# Surrogate-model predictions for materials that may not exist (not first-principles results)

Calculations on the (103) surface of Rh2TaSn (I4/mmm) with ML-PBEsol yield a surface energy γ of 1.69 J m⁻².

Calculations on a cerium-on-holmium substitution in Ho2MgSiO6 (R-3, no. 148) with ML-DD-RSH-CAM (remark: further charges may be stable; 4f levels left out) yield a donor level (+1/0) above Ev of 3.72 eV.

Calculations on CaGaGe (001) (C2/m, no. 12) with an ML model of the study of adsorption in HSE06 (starting from r²SCAN's structures) yield a HSE06 adsorption energy of OH of -1.09 eV.

With ML-r²SCAN+rVV10, we obtain for a-Al0.7Ge0.3O0.931N0.479 (remark: a learned potential made the glass) a formation energy per atom (E_form) of -2.12 eV/atom.

Calculations on In0.6875Al0.125Ga0.1875As0.875Sb0.125/Al0.5Ga0.5As0.0625Sb0.9375, coherently strained to (001)-oriented In0.625Al0.375As with ML-HSE06 with spin–orbit coupling (remark: this method failed a lab check) yield a valence band step from Al0.5Ga0.5As0.0625Sb0.9375 to In0.6875Al0.125Ga0.1875As0.875Sb0.125 of -0.42 eV.

Calculations on the (10-1) surface of Ta2PdS5 (C2/m) with ML-r²SCAN+rVV10 yield a vacuum work function of 5.47 eV.

Calculations on ReTa on a-SiO2 with ML-r2SCAN (remark: a learned potential made the glass; this method failed a lab check) yield a gate electrode EWF of 4.05 eV.

Calculations on CsScH2As2O8 (Cm, no. 8) with ML-r2SCAN yield a me* of 0.55 m_e.

With ML-r2SCAN, we obtain for Ac3LiO (Pm-3m, no. 221) a bulk resistivity at room temperature of 39.2 μΩ cm.

Calculations on Co71W15B14 metallic glass with ML-r2SCAN (remark: a learned potential made the glass) yield a formation energy per atom (E_form) of 0.14 eV/atom.

Calculations on Gd3Cu2Al3O12 (Ia-3d, no. 230) with ML-r²SCAN+U yield a rigidity modulus of 91 GPa.

With ML-r²SCAN with HSE06 band edges, we obtain for a silver interstitial defect in MgZn3O4 (Pmn21, no. 31) (growth conditions most conducive to defect formation) (remark: further charges may be stable) a defect formation energy at mid-gap of 2.88 eV.

Calculations on a carbon-on-nitrogen substitution in Hf2N2S (P-3m1, no. 164) with ML-r²SCAN with HSE06 band edges (remark: further charges may be stable) yield an acceptor level (0/-1) above Ev of 0.35 eV.

With ML-HSE06, we obtain for a-Mg0.49Si0.43La0.08O1.24N0.153 (remark: a learned potential made the glass) an estimated band gap including tail states of 4.60 eV.

Calculations on Rb7BaIn7O15 (P4/m, no. 83) (at 300 kelvin) with ML-r2SCAN yield a lattice contribution to thermal conductivity in the isotopically pure limit of 1.32 W/(m·K).

With ML-r2SCAN, we obtain for a neutral missing nitrogen atom in Ca3AsN (Imma, no. 74) (at the N-rich extreme) an E_f of 3.72 eV.